Neural-network predictions for real and hypothetical materials (not calculations).

ML-r²SCAN+rVV10 predicts that 2L-Th2LiSe4 (remark: this method failed a lab check) has an interfacial work of separation of 0.308 J/m².